crystal; space group; theory; remark; result
AlxGa1−xP (x = 0.8125)/InxGa1−xAs (x = 0.4375) interface on InP(001); -; ML-HSE06 + SOC; -; predicted band gap of Al0.8125Ga0.1875P 1.33 eV
Pbam Ru5Si3(010) on P63/m Sr3GaN3(0001); -; ML-r2SCAN+rVV10 with HSE06 band edges; this method failed a lab check; p-type SBH 1.87 eV
Ti2MnRh intermetallic; P4/mmm, No. 123; ML-r2SCAN meta-GGA; -; opaque-surface solar absorptance α_sol 41.5 %
cesium praseodymium bismuth selenide Cs3PrBi2Se6; C2/m, No. 12; ML-r2SCAN + SOC; -; linear-in-k valence-band spin-splitting parameter 0.0000 eV Å
Ga5Zn; P4/mmm; ML-r2SCAN meta-GGA; -; density of states at the Fermi level 0.350 per eV per atom
Ra2CeFeSbPtO10; P63/mmc; ML-HSE06 hybrid DFT; -; linear birefringence 0.169
LuInSnP2Pd3Au4; I4/mmm; ML-r2SCAN+rVV10; -; product of bulk resistivity and mean free path (ρ0λ) along the optimal axis 14.3 ×10⁻¹⁶ Ω m²
Mg2MnCoC2H2; P42/mnm; ML-r2SCAN meta-GGA; -; ferromagnetic stabilization energy relative to the lowest competing magnetic order -30 meV per magnetic atom